Machine-learning estimates, not calculations

cubic ZrMo2(100) deposited on antifluorite Na2O(110) / ML-predicted r2SCAN+rVV10 (remark: this method failed a lab check: work of separation) / W_sep 2.09 J/m^2
cubic YSe(100) deposited on cubic CaSe(100) / ML-predicted r2SCAN+rVV10 (remark: this method failed a lab check: work of separation) / W_sep 1.16 J/m^2
trigonal PtSe2(0001) deposited on cubic ZnS(111)A / ML-predicted r2SCAN+rVV10 (remark: this method failed a lab check: work of separation) / W_sep 0.4 J/m^2
Cmmm Nb5B6(010) on P-6m2 GaSe(0001) / ML-predicted r2SCAN+rVV10 (remark: this method failed a lab check: work of separation) / W_sep 1.59 J/m^2
cubic YP(100) deposited on orthorhombic RbO(001) / ML-predicted r2SCAN+rVV10 (remark: this method failed a lab check: work of separation) / W_sep 0.25 J/m^2
face-centered cubic Pt(111) deposited on monoclinic PrCuS2(001) / ML-predicted r2SCAN+rVV10 (remark: this method failed a lab check: work of separation) / W_sep 2 J/m^2
P63/mmc Ti(0001) on Pm-3m BaNbO3(110) / ML-predicted r2SCAN+rVV10 / W_sep 2.98 J/m^2
Pm-3m ScPt(111) on P42/mnm SnO2(100) / ML-predicted r2SCAN+rVV10 (remark: this method failed a lab check: work of separation) / W_sep 2.68 J/m^2
C2/c Cu6Sn5(001) on R-3m CdCN2(01-12) / ML-predicted r2SCAN+rVV10 (remark: this method failed a lab check: work of separation) / W_sep 0.82 J/m^2
Rh(001)–PbWO4(101) interface / ML-predicted r2SCAN+rVV10 (remark: this method failed a lab check: a work of adhesion's change between two substrates) / W_sep 1.05 J/m^2
Fd-3m ScNi2(110) on Fddd Ag2SeO4(011) / ML-predicted r2SCAN+rVV10 (remark: this method failed a lab check: work of separation) / W_sep 3.17 J/m^2
Pm-3m Ti3AlN(110) on Pna21 BiInO3(010) / ML-predicted r2SCAN+rVV10 (remark: this method failed a lab check: work of separation) / W_sep 4.28 J/m^2
Au(001)–Li2CO3(001) interface / ML-predicted r2SCAN+rVV10 (remark: this method failed a lab check: a work of adhesion's change between two substrates) / W_sep 0.45 J/m^2
B2 LiTl(110) deposited on layered hexagonal MgMoN2(10-10) / ML-predicted r2SCAN+rVV10 (remark: this method failed a lab check: work of separation) / W_sep 1.36 J/m^2
tetragonal GeO2(101) deposited on monoclinic ZnV2O6(001) / ML-predicted r2SCAN+rVV10 / W_sep 1.43 J/m^2
P42/mnm MgF2(101) on Fddd RuAl2(001) / ML-predicted r2SCAN+rVV10 / W_sep 0.77 J/m^2
rhombohedral CuGaO2(11-20) deposited on orthorhombic Li2PdO2(011) / ML-predicted r2SCAN+rVV10 / W_sep 1.52 J/m^2
tetragonal Ni2B(101) deposited on hexagonal YSi2(10-10) / ML-predicted r2SCAN+rVV10 / W_sep 4.18 J/m^2
CsCl-type TiTc(110) deposited on hexagonal CdSe(10-10) / ML-predicted r2SCAN+rVV10 (remark: this method failed a lab check: work of separation) / W_sep 1.77 J/m^2
P-3m1 SrMg2Bi2(10-11) on Pnma CaH2(011) / ML-predicted r2SCAN+rVV10 / W_sep 0.99 J/m^2
Im-3m Mo(110) on Pm-3m TiRu(111) / ML-predicted r2SCAN+rVV10 / W_sep 4.83 J/m^2
body-centered cubic Mo(110) deposited on orthorhombic K2SO4(001) / ML-predicted r2SCAN+rVV10 (remark: this method failed a lab check: work of separation) / W_sep 0.49 J/m^2
cubic Mo3Ga(110) deposited on cubic CdS(110) / ML-predicted r2SCAN+rVV10 (remark: this method failed a lab check: work of separation) / W_sep 2.46 J/m^2
P-31m CaSb2O6(10-12) on I-4 Cu2ZnSnS4(100) / ML-predicted r2SCAN+rVV10 / W_sep 1.05 J/m^2